According to ML-r2SCAN on a learned potential's paths, Ta diffusion via vacancies in SrTa₂O₆ in P-31m, trigonal (ion charge: 2, path: the easiest) has an activation barrier for hopping of 2.60 eV. According to ML-r2SCAN, NaAlCd₂F₈ in I4/mmm, tetragonal has an average electron effective mass of 0.54 mₑ. At the ML-r2SCAN+rVV10 with HSE06 band edges level, tetragonal Sr₂ZnN₂(001) covered by tetragonal Ba₄As₂O(001) shows a ΔEv (film relative to the substrate) of 0.33 eV. According to ML-r2SCAN with HSE06 band edges, the Mg vacancy (VMg) in MgGa₂SiP₄ in Pmn2₁, orthorhombic (growth conditions most conducive to defect formation) (remark: further charges may be stable) has a defect formation energy with EF halfway between the VBM and CBM of 1.89 eV. According to ML-r2SCAN+D3, melt-quenched amorphous germanium-antimony-selenium-sulfur (15 at.% Ge, 15 at.% Sb, 23 at.% Se and 47 at.% S) (remark: a learned potential made the glass) has a formation energy of -0.17 eV atom⁻¹. At the ML-r2SCAN with hybrid band edges level, amorphous Hf0.9Er0.1O1.95 on monolayer MoTe2 (remark: a learned potential made the glass; this method failed a lab check; 4f levels left out) shows an electron injection barrier of 1.87 eV. At the ML-r2SCAN level, melt-quenched amorphous Sn-Mg-Hf-In-O (cation ratio Sn:Mg:Hf:In = 44:30:23:3) (remark: a learned potential made the glass) shows a static k value of 14.9. At the ML-r2SCAN level, the (100) facet of Cd₂MgO₃ in Cmc2₁, orthorhombic shows an ionization potential (IP) of 5.94 eV. According to ML-r2SCAN, the (31-42) surface of Y2MgNi9 in R3m has a ΔE_H* (r2SCAN) of -0.97 eV. According to ML-r2SCAN with hybrid band edges, the a-Ga₀.₉Ca₀.₁O₁.₄₅/monolayer MoS₂ interface (remark: a learned potential made the glass; this method failed a lab check) has an electron injection barrier of 0.59 eV. At the ML model of a dielectric-dependent hybrid+SOC level, the BaSnO₃/CaHfO₃ interface grown on SrSn₀.₅Ti₀.₅O₃(001) (remark: this method failed a lab check) shows a ΔEv (first layer relative to the second layer) of -0.37 eV. According to ML-r2SCAN, amorphous cobalt-tungsten-boron (56 at.% Co, 5 at.% W and 39 at.% B) (remark: a learned potential made the glass) has a formation energy of -0.03 eV atom⁻¹.